Estimates, from a fitted model

For each compound: ML-estimated enthalpy of formation ΔH_f [eV/atom]; ML-estimated thermal conductivity [W/(cm K)]; ML-estimated polycrystalline Young's modulus [GPa]; ML-estimated melting temperature [K]
S$_5$Ti: -0.75 0.029 36 760
SbO0.64Se0.36I: -0.69 0.009 31 690
Cs$_2$F$_6$LiLu: -3.6 0.012 47 1100
Cl$_4$Na$_2$Te: -1.4 0.0071 20 570
As$_2$Ca$_2$ClO$_8$Tm: -2.6 0.023 100 1600
Sc$_4$Se$_7$Sn: -1.6 0.014 78 1600
NiW6O13: -1.9 0.076 250 1900
Nd$_5$Sb$_3$: -1.1 0.052 90 2200
HO$_3$V: -1.9 0.028 56 630
BaGeMgO$_4$: -2.8 0.025 100 1800
Fe$_2$GdHO$_6$Te: -1.9 0.015 90 1300
FLuSe [#62]: -3.0 0.037 90 1900